Estimates, from a fitted model

For each compound: ML-estimated formation enthalpy [eV atom⁻¹]; ML-estimated highest zone-centre phonon frequency [cm⁻¹]; ML-estimated Young modulus [gigapascals]
Rb2HgI4 (space group #62) = -1.14 156 11
Rb8Sn44 = -0.17 154 37
SrSb2F12 = -2.77 697 38
Na6Fe2Cr3MoO16 = -2.00 942 66
K3AlN2 = -0.50 685 48
Mg2Si3 (space group #58) = -0.05 419 80
Mo2.03Pt0.97 = -0.18 279 300
Sb4S3 = -0.21 283 44
K2PtF4 = -2.32 519 36
ErIS = -2.04 297 37
Na3GdCl6 = -2.31 264 28
EuMgAsF = -2.29 312 90
Fe3O5 = -1.67 649 230
MgFeGa2 = -0.19 313 120
GeZn2S4 = -0.79 401 70
BaMoSe4 = -1.00 343 27
Pb2F5 = -2.25 399 55
AgSn (space group #221) = 0.00 138 53
W5Ge3 = 0.03 310 280
Cs2LiCeBr6 = -2.16 216 21
Li3HoCl6 = -2.31 321 34
Mg2TiSi2 = -0.37 384 140
Hf5Ta3 = -0.06 175 90
RuO = -0.73 523 210
Mn4N0.736C0.064 = -0.17 628 220
LaHf2 = -0.04 147 73
Sb0.96Sn0.04 = -0.02 153 56
Ag2Fe8Na12S21Si = -0.91 464 34
Cs9SrY6Br29 = -2.23 205 20
F3.54Fe0.5Zr0.46 = -3.24 694 48
Ca3Ge2Pd3 = -0.81 242 80
Fe10.5Mo2.5 = 0.03 309 240